Machine-learning estimates, not calculations

Ti2AlN(0001)/RbDyO2(0001) was studied in estimated r2SCAN+rVV10 (remark: this method failed a lab check: work of separation), where its work of interfacial separation equals 0.4 J m-2. Within estimated r2SCAN+rVV10, Pnma TiSi(210) on Cmcm BaPd(010) is found to have a work of interfacial separation of 1.3 J m-2. Fm-3m Mg2Ge(111) on P-3m1 TiS2(0001) was studied in estimated r2SCAN+rVV10, where its work of interfacial separation equals 1 J m-2. Within estimated r2SCAN+rVV10, SrRuO3(010)/Ni2In3(10-10) is found to have a work of interfacial separation of 2.3 J m-2. Pb(110)/AlF3(01-12) was studied in estimated r2SCAN+rVV10 (remark: this method failed a lab check: work of separation), where its work of interfacial separation equals 0.3 J m-2. β-Co(111)/tetragonal GeO2(100) was studied in estimated r2SCAN+rVV10 (remark: this method failed a lab check: work of separation), where its work of interfacial separation equals 1.3 J m-2. P63/mmc Ti2AlN(0001) on P-3m1 CaMg2As2(0001) was studied in estimated r2SCAN+rVV10 (remark: this method failed a lab check: work of separation), where its work of interfacial separation equals 1.9 J m-2. Within estimated r2SCAN+rVV10, TaAs(001)/AgTaF6(001) (remark: this method failed a lab check: work of separation) is found to have a work of interfacial separation of 1.4 J m-2. Within estimated r2SCAN+rVV10, P63/mmc Ho(10-11) on Pm-3m Sc3InN(100) is found to have a work of interfacial separation of 2.2 J m-2. Ti5Si4(001)/BaS3(001) was studied in estimated r2SCAN+rVV10 (remark: this method failed a lab check: work of separation), where its work of interfacial separation equals 3.5 J m-2. Within estimated r2SCAN+rVV10, ThTe(110)/MnPd(110) is found to have a work of interfacial separation of 2.5 J m-2. Within estimated r2SCAN+rVV10, BaSe(100)/PbSe(100) is found to have a work of interfacial separation of 0.5 J m-2. Within estimated r2SCAN+rVV10, P-43n Ag3PO4(110) on I-42m Cu2ZnSiTe4(110) is found to have a work of interfacial separation of 0.9 J m-2. Within estimated r2SCAN+rVV10, I4/mcm Hf2Ge(101) on P63/mmc AuSn(10-11) is found to have a work of interfacial separation of 2.6 J m-2. Within estimated r2SCAN+rVV10, P63/mmc CrSb(0001) on Fm-3m Cs2PtCl6(111) (remark: this method failed a lab check: work of separation) is found to have a work of interfacial separation of 1.1 J m-2. Within estimated r2SCAN+rVV10, TeO2(101)/B(10-11) is found to have a work of interfacial separation of 3 J m-2. HfIr3(111)/hexagonal Co(0001) was studied in estimated r2SCAN+rVV10, where its work of interfacial separation equals 4.5 J m-2. Zr5Te6(10-11)/Sn(100) was studied in estimated r2SCAN+rVV10, where its work of interfacial separation equals 0.8 J m-2. Sc3InN(110)/ZnCl2(010) was studied in estimated r2SCAN+rVV10 (remark: this method failed a lab check: work of separation), where its work of interfacial separation equals 1.8 J m-2. Cu3Au(111) on B-terminated MgB2(0001) was studied in estimated r2SCAN+rVV10 (remark: this method has passed no lab check, and failed one on pairs that react), where its work of separation (WoS) equals 3.6 J m-2. Y2C3(100)/AgBr(100) was studied in estimated r2SCAN+rVV10 (remark: this method failed a lab check: work of separation), where its work of interfacial separation equals 1.5 J m-2. SnO2(100)/NdScO3(001) was studied in estimated r2SCAN+rVV10, where its work of interfacial separation equals 2.5 J m-2. Within estimated r2SCAN+rVV10, Ni3S2(21-31)/tetragonal PbTiO3(210) (remark: this method failed a lab check: work of separation) is found to have a work of interfacial separation of 0.9 J m-2. Zn(0001)/LaCuOS(001) was studied in estimated r2SCAN+rVV10 (remark: this method failed a lab check: work of separation), where its work of interfacial separation equals 1.4 J m-2.